Estimated by a model fitted to DFT

Calculations on P21/c MoO2(10-1) on Fm-3m Al(100) with ML-estimated r2SCAN+rVV10 yield a work of interfacial separation of 2.85 J m⁻².

With ML-estimated r2SCAN+rVV10, we obtain for a Ni2Ge(001) [Pnma]/Ti(0001) [P6_3/mmc] junction a work of interfacial separation of 4.98 J m⁻².

With ML-estimated r2SCAN+rVV10, we obtain for a Ti3AlN(100) [Pm-3m]/YGe(010) [Cmcm] junction a work of interfacial separation of 3.71 J m⁻².

With ML-estimated r2SCAN+rVV10, we obtain for a Ho(0001) [P6_3/mmc]/BeSe(111)A [F-43m] junction (remark: this method failed a lab check: work of separation) a work of interfacial separation of 2.03 J m⁻².